We used a machine-learned model to estimate what the named method would give for every value below; these are not calculations or measurements. Some random noise has been added.

The ML-r2SCAN+rVV10 functional places the work of separation after relaxation for a film of Pt(001) on C54-type TiSi2(001) with a sheet density of 1.3e15 B atoms per cm² at the interface (remark: this method has passed no lab check, and failed one on pairs that react) at 2.9 J/m2.
The ML-HSE06 result for the binding energy (separated minus paired, all defects neutral) of SiGe (F-43m) containing the Ta_i defect and Pt at a site normally held by Si as nearest neighbours is 1.8 eV.
The ML-HSE06 functional places the neutral binding energy (referenced to the two isolated neutral defects, positive if pairing is favoured) for InGaAs2 containing the Ru_Ga substitutional defect and an extra H atom between lattice sites as nearest neighbours at about 1.1 eV.
With the ML-HSE06 functional, the binding energy (drop in energy from two distant neutral defects to one neutral pair) for S substituting for Ge paired with As at a site normally held by Ge at nearest-neighbour distance in Ge works out to about 1.00 eV.
System: an interstitial S atom immediately neighbouring a substitutional Br atom in germanium; functional: ML-HSE06; binding energy (drop in energy from two distant neutral defects to one neutral pair): about 2.08 eV.
ML-r2SCAN best-site segregation energy for substitutional B on the Si site in the interfacial region of amorphous La2O3/Si(001) (remark: an idealized interface; a learned potential made the glass): -0.8 eV.
For Sb at a site normally held by Si where Y3Si5 (AlB2 type with ordered vacancies) meets SiGe(110) (remark: an idealized interface), the interfacial dopant segregation energy expected from ML-r2SCAN is -1.0 eV.
Based on ML-r2SCAN, the segregation energy (final minus initial energy as the dopant leaves the semiconductor interior for the best interface site) for the amorphous ErLaO3/Si(001) heterointerface hosting the Li interstitial (remark: an idealized interface; a learned potential made the glass) is estimated at about -1.82 eV.
With ML-HSE06, the neutral-interstitial binding energy for the Ag_i defect bound to a vacancy decorated with one Ge on adjacent substitutional sites in Si (Fd-3m) is about 5.0 eV.
